# A fitted model's guesses for possibly hypothetical materials (not first-principles results)

[ML-r²SCAN+rVV10] cubic Xe(100) on cubic VH2(111) (remark: this method failed a lab check): separation work = 0.23 J m-2
[ML-r²SCAN+rVV10] P63/mmc V2AlC(0001) on P63/mcm Ta5N6(0001) (remark: this method failed a lab check): separation work = 3.84 J m-2
[ML-r²SCAN+rVV10] cubic Co2MnGa(111) on fcc Cu(111), fit 2 (remark: this method failed a lab check): separation work = 3.55 J m-2
[ML-r²SCAN+rVV10] cubic Ca(110) on cubic GaAs(110) (remark: this method failed a lab check): separation work = 1.87 J m-2
[ML-r²SCAN+rVV10] tetragonal KAlF4(001) on rhombohedral Sb2Te3(0001) (remark: this method failed a lab check): separation work = 0.16 J m-2
[ML-r²SCAN+rVV10] monoclinic LaNbO4(22-1) on PuBr3-type DyCl3(001) (remark: this method failed a lab check): separation work = 0.84 J m-2
[ML-r²SCAN+rVV10] cubic YSb(100) on hexagonal YCu5(10-10) (remark: this method failed a lab check): separation work = 1.69 J m-2
[ML-r²SCAN+rVV10] antiperovskite Ti3AlN(100) on cubic Cs2SnCl6(100) (remark: this method failed a lab check): separation work = 0.39 J m-2
[ML-r²SCAN+rVV10] tetragonal CdZnTe2(001) [zincblende (100)] on rhombohedral SnSe(11-20) (remark: this method failed a lab check): separation work = 0.46 J m-2
[ML-r²SCAN+rVV10] tetragonal Sr3SiO5(110) on InSe(0001) [P-6m2] (remark: this method failed a lab check): separation work = 0.35 J m-2
[ML-r²SCAN+rVV10] tetragonal Hf3Si2(100) on c-BN(110) (remark: this method failed a lab check): separation work = 2.07 J m-2
[ML-r²SCAN+rVV10] rhombohedral GeTe(11-20) on double perovskite Ca3WO6(010) (remark: this method failed a lab check): separation work = 0.84 J m-2
[ML-r²SCAN+rVV10] cubic BaMoO3(100) on rhombohedral ZnTiO3(0001) (remark: this method failed a lab check): separation work = 1.82 J m-2
[ML-r²SCAN+rVV10] P42/mnm IrO2(101) on I41/a SrAu2O4(110) (remark: this method failed a lab check): separation work = 2.12 J m-2
[ML-r²SCAN+rVV10] hcp Tl(10-11) on hexagonal Ru(0001), fit 2 (remark: this method failed a lab check): separation work = 2.39 J m-2
[ML-r²SCAN+rVV10] tetragonal FePt(001) on fcc Cu(111), fit 3 (remark: this method failed a lab check): separation work = 3.86 J m-2
[ML-r²SCAN+rVV10] P4mm BaTiO3(210) on P63mc CdSe(0001)A (remark: this method failed a lab check): separation work = 0.93 J m-2
[ML-r²SCAN+rVV10] C2/m Ca3V2O8(100) on Pm-3m CuAu3(100) (remark: this method failed a lab check): separation work = 1.05 J m-2
[ML-r²SCAN+rVV10] P4/nmm TaMoN(001) on P-3m1 HfSe2(0001) (remark: this method failed a lab check): separation work = 1.00 J m-2
[ML-r²SCAN+rVV10] cubic BaMoO3(100) on tetragonal Ba2SnO4(001) (remark: this method failed a lab check): separation work = 2.85 J m-2
[ML-r²SCAN+rVV10] Pmmn Ag3Sn(100) on Fm-3m TaC(100) (remark: this method failed a lab check): separation work = 1.39 J m-2
[ML-r²SCAN+rVV10] orthorhombic PtSi(011) on cubic BaS(100) (remark: this method failed a lab check): separation work = 0.92 J m-2
[ML-r²SCAN+rVV10] cubic CdTe(110) on orthorhombic NdRhO3(100) (remark: this method failed a lab check): separation work = 0.98 J m-2
[ML-r²SCAN+rVV10] hexagonal CdS(11-20) on hexagonal Ti(10-10) (remark: this method failed a lab check): separation work = 2.87 J m-2